# Surrogate-model predictions for materials that may not exist

When La2Ti9Cd3Cu2SnGe6 (space group I4mm) is calculated with ML-r2SCAN, the shear modulus G is 51 GPa.